To the reader: each result here is what a machine-learned model estimates the named functional would give, not a calculation or measurement. Some random noise has been added.

With ML-estimated HSE06, the binding energy (separated minus paired, all defects neutral) for SiGe, ordered as zinc blende (the real alloy is random) with the F_Si substitutional defect sitting right next to Ni at an interstitial site is about 1.6 eV.
The entry for the Sb-on-Si substitution placed at the Yb3Si5-on-SiGe(001) interface (remark: an idealized interface) records the ML-estimated r2SCAN segregation energy (negative when the best interface site is more stable than a site inside the semiconductor) as -0.8 eV.
In the case of β-silicon nitride-type Si3N4(0001) coated with Ni(111), with 0.56 ML of N at the boundary (remark: not checked against measurements), the separation energy per unit area (after relaxation, impurity kept on the side that minimizes the energy) from ML-estimated r2SCAN is 1.59 J/m².
Based on ML-estimated r2SCAN+rVV10, the relaxed separation work (lower of the values for leaving the impurity on the film or on the substrate) for the Fe(110)/ZrO2(001) (baddeleyite structure) interface after the addition of 11.2 Si atoms per square nanometre (remark: this method failed a lab check: a work of adhesion's change between two substrates) is estimated at about 1.6 J/m2.
What does ML-estimated HSE06 give for the neutral binding energy (referenced to the two isolated neutral defects, positive if pairing is favoured) of a pair of adjacent defects in α-Al2O3 comprising Nb occupying one Al site and Br occupying one O site? -0.8 eV.
System: the Zn(0001)/W2C(101) (ζ-Fe2N structure) boundary decorated with 7.1e14 O atoms per square centimetre (remark: not checked against measurements); functional: ML-estimated r2SCAN; relaxed work of separation (cost per unit area of detaching the film, with the impurity on the more favourable face): 0.7 J/m2.
The ML-estimated HSE06 number for the binding energy (energy released when two neutral defects form a neutral pair) of a complex of a single Te atom replacing O and As occupying one O site at nearest-neighbour separation in rutile SnO2 is about 1.0 eV.
With exchange and correlation described by ML-estimated HSE06, the binding energy for a complex of an adsorbed Co atom and Al occupying one W site at nearest-neighbour separation in monolayer WSe2 (remark: all defects neutral) is about 2.9 eV.
ML-estimated HSE06 puts the binding energy (drop in energy from two distant neutral defects to one neutral pair) for a defect pair in monoclinic ZrO2 with the Bi_O substitutional defect next to one Hf atom in place of a host Zr atom at -0.3 eV.
As for OsO2(110) (rutile structure) covered first with 3.3 B atoms per square nanometre and then with Pd(111) (remark: this method has passed no lab check, and failed one on pairs that react), the impurity-modified work of separation with ML-estimated r2SCAN+rVV10 comes out at 2.4 J/m².
Question: For the N interstitial at an interface site in the Sb/SiGe(110) stack (remark: an idealized interface), what is the minimum segregation energy (interface minus semiconductor interior, at the most favourable site) in ML-estimated r2SCAN? Answer: about -1.1 eV.
For the first-neighbour pair formed by O on a host lattice site and one Ta atom in place of a host Si atom in Si (Fd-3m), the binding energy (cost of moving the two defects far apart, all species neutral) at the ML-estimated HSE06 level of theory is 2.5 eV.
For the AgMg(110)-on-MoB(112) (α-MoB structure) interface carrying 1/2 ML of C (remark: not checked against measurements), the relaxed film-substrate work of separation at the ML-estimated r2SCAN level of theory is 1.91 J/m².
With the ML-estimated HSE06 functional, the complex binding energy (sum of the two neutral formation energies minus that of the neutral pair) for a complex of an interstitial Al atom and Bi substituting for Si at nearest-neighbour separation in SiGe (F-43m) works out to 0.0 eV.
Note on Cr occupying one Si site as a nearest neighbour of an extra Li atom between lattice sites in SiGe, ordered as zinc blende (the real alloy is random): pairing energy (isolated neutral defects minus neutral pair, positive if bound) with ML-estimated HSE06 is 1.8 eV.
Density functional theory with ML-estimated r2SCAN puts the work of adhesion (energy per area to part the interface into relaxed surfaces, leaving the impurity where the energy is lower) for In(101) deposited over Zr impurities at 5.9e14 cm⁻² on β-YF3-type YF3(111) (remark: not checked against measurements) at 0.39 J/m².
